Q: What does ML-r2SCAN+rVV10 with HSE06 band edges give for Al(111) deposited on LaScO3(010) (orthorhombic perovskite structure)?
A: The electron Schottky barrier is 2.2 eV.

Task: estimate the ML-r2SCAN result for Sc4Y2C3S3 (space group C2/c, no. 15).
Answer: shear elastic modulus 90 GPa